# A fitted model's guesses for known or invented materials

With ML-GGA-PBEsol, we obtain for ordered VSe0.25S0.75 (space group P-6m2) a B0 of 161 GPa.

Calculations on CoPt5P (cobalt platinum phosphide) (space group P4/mmm) with ML-r2SCAN+rVV10 yield a B0 of 250 GPa.